Approximate values from a learned model for known or invented materials (not simulated directly)

At the ML-GGA-PBEsol level, Nb3InC [Cmcm] shows an intrinsic resistivity at 300 K of 54 uOhm cm.